Estimates for ideal, clean interfaces

According to estimated r²SCAN+rVV10, a CuSe2(010) [Pnnm]/Nb5Ge3(110) [I4/mcm] junction has a work of separation W_sep of 3.35 J/m2. At the estimated r²SCAN+rVV10 level, I4/mmm Gd2BiO2(101) on P6/mmm BaAg5(10-10) shows a work of separation W_sep of 1.31 J/m2. At the estimated r²SCAN+rVV10 level, a La4Ti3O12(10-14) [R-3]/MgGeN2(010) [Pna21] junction shows a work of separation W_sep of 1.71 J/m2. At the estimated r²SCAN+rVV10 level, Pm-3m LaZn(100) on F-43m GaAs(100) (remark: this method failed a lab check: work of separation) shows a work of separation W_sep of 2.35 J/m2. At the estimated r²SCAN+rVV10 level, a Nb2Se(100) [C2/m]/Cr5B3(101) [I4/mcm] junction shows a work of separation W_sep of 3.48 J/m2. According to estimated r²SCAN+rVV10, I4/mcm Ta5Si3(110) on R-3m HgIn(01-12) has a work of separation W_sep of 2.53 J/m2. According to estimated r²SCAN+rVV10, Sr(111) on ZrO2(001) (baddeleyite structure) (remark: this method failed a lab check: a work of adhesion's change between two substrates) has a work of separation W_sep of 1.41 J/m2. At the estimated r²SCAN+rVV10 level, Im-3m Mo(110) on C2/m Pt3Si(10-1) shows a work of separation W_sep of 4.24 J/m2.